Rough figures, taken from calculations and perturbed at random

At the approximate hybrid DFT (HSE06) level, the Ti–Y complex (TiAl–YAl) in AlN shows a pair binding energy ((Ti_Al–Y_Al)⁺ from Ti_Al⁺ + Y_Al⁰, energy released on pairing) of 0.45 eV.
At the approximate hybrid DFT (HSE06) level, the B–Zn complex (BSi–ZnSi) in Si shows a pair binding energy (neutral defects, energy released on pairing) of 0.68 eV.
At the approximate hybrid DFT (HSE06) level, the Cd–Sc complex (CdGa–ScGa) in GaN shows a pair binding energy (neutral defects, energy released on pairing) of 0.34 eV.
At the approximate hybrid DFT (HSE06) level, the Mg–W complex (MgHf–WHf) in baddeleyite-type HfO2 shows a pair binding energy (neutral defects, energy released on pairing) of 4.68 eV.